Machine-learning estimates, not calculations

Q: What does ML-estimated r2SCAN+rVV10 give for Bi2Se3(0001) with a VTc(111) overlayer (remark: this method failed a lab check: work of separation)?
A: The work of separation W_sep is 2.2 J m-2.